Formula; Symmetry; Case; Functional; Remark; Result
manganese; Fm-3m; dilute limit of Ag doping; ML-DFT (r2SCAN); -; solution energy relative to the elemental solute 0.6 eV
Ta2InS4; P-3m1; -; ML-r²SCAN+rVV10; -; unscreened plasma frequency 2.8 eV
Si4GePtO12; P-1; -; ML-PBE0; without LO-TO splitting; highest Γ-point phonon frequency 1169 cm⁻¹
Sc4Ge3; I-43d; -; ML-DFT (r2SCAN); -; ΔH_f -0.9 eV per atom